Surrogate-model predictions for possibly hypothetical materials (not calculations):

| Formula | Symmetry | Functional | E<sub>form</sub> [eV per atom] |
|---|---|---|---|
| VCu<sub>2</sub>Zn | Cm | ML-DFT-r2SCAN | -0.02 |